Values estimated by a neural network for known or invented materials

We ran ML-hybrid DFT (HSE06) on NaVO$_{2}$(IO$_{3}$)$_{2}$·H$_{2}$O (P2$_{1}$, monoclinic) and found that its estimated bandgap energy is 4.4 eV.
When ordered CuIn$_{0.5}$Al$_{0.5}$O$_{2}$ (P$\bar{3}$m1, trigonal) is calculated with ML-hybrid DFT (HSE06), the estimated bandgap energy is 2.2 eV.
When CuLaTlO$_{3}$ (C2/m, monoclinic) is calculated with ML-hybrid DFT (HSE06), the estimated bandgap energy is 2.2 eV.
We ran ML-hybrid DFT (HSE06) on Tl2PdF3Cl (Amm2) and found that its estimated bandgap energy is 2.7 eV.
We ran ML-hybrid DFT (HSE06) on AlInMgS$_{4}$ (Pnma, orthorhombic) and found that its estimated bandgap energy is 3.2 eV.
When CuRbS$_{2}$ (Cmcm, orthorhombic) is calculated with ML-HSE06 with spin-orbit coupling, the estimated bandgap energy is 1.8 eV.
When VScFeO$_{4}$ (C2/m, monoclinic) is calculated with ML-hybrid DFT (HSE06), the estimated bandgap energy is 2.0 eV.
When GaBaH$_{2}$BrF$_{4}$ (C222, orthorhombic) is calculated with ML-hybrid DFT (HSE06), the estimated bandgap energy is 5.4 eV.
When AuRb$_{5}$F$_{4}$ (I4/mmm, tetragonal) is calculated with ML-hybrid DFT (HSE06), the estimated bandgap energy is 3.3 eV.
When GeS (P212121) is calculated with ML-DD-r2SCANH with spin-orbit coupling, the estimated bandgap energy is 1.8 eV.
When WFe$_{6}$O$_{12}$ (R$\bar{3}$, rhombohedral) is calculated with ML-GW (G₀W₀@r2SCAN), the estimated bandgap energy is 2.5 eV.
We ran ML-hybrid DFT (HSE06) on CeTa4O12 (Pbcn) and found that its estimated bandgap energy is 3.4 eV.
We ran ML-hybrid DFT (HSE06) on Rh$_{2}$LiTlO$_{6}$ (P$\bar{1}$, triclinic) and found that its estimated bandgap energy is 0.8 eV.
When H35C25BrO12 (P2) is calculated with ML-hybrid DFT (HSE06), the estimated bandgap energy is 4.7 eV.
When SbBrF$_{2}$ (P2$_{1}$/c, monoclinic) is calculated with ML-hybrid DFT (HSE06), the estimated bandgap energy is 4.7 eV.
When FrRbS (Pnma) is calculated with ML-hybrid DFT (HSE06), the estimated bandgap energy is 2.9 eV.
When Ga$_{8}$Os$_{3}$Lu$_{3}$As (Ama2, orthorhombic) is calculated with ML-hybrid DFT (HSE06), the estimated bandgap energy is 0.0 eV.
We ran ML-hybrid DFT (HSE06) on Ag$_{3}$S$_{2}$O$_{7}$ (P$\bar{1}$, triclinic) and found that its estimated bandgap energy is 3.4 eV.
When AlZn$_{24}$Cd$_{7}$CSe$_{31}$ (Cm, monoclinic) is calculated with ML-HSEsol, the estimated bandgap energy is 1.1 eV.
We ran ML-hybrid DFT (HSE06) on Nb$_{2}$FrKS$_{6}$ (Pm, monoclinic) and found that its estimated bandgap energy is 1.3 eV.
We ran ML-hybrid DFT (HSE06) on BiScO$_{2}$Se (I4$_{1}$/amd, tetragonal) and found that its estimated bandgap energy is 1.8 eV.
When AlHoSrS$_{4}$ (Pnma, orthorhombic) is calculated with ML-hybrid DFT (HSE06) (remark: 4f levels left out), the estimated bandgap energy is 3.4 eV.
When CrEu$_{2}$LiSeF$_{7}$ (P3m1, trigonal) is calculated with ML-hybrid DFT (HSE06), the estimated bandgap energy is 0.6 eV.
When W$_{8}$TiAl$_{15}$O$_{48}$ (P312, trigonal) is calculated with ML-hybrid DFT (HSE06), the estimated bandgap energy is 1.3 eV.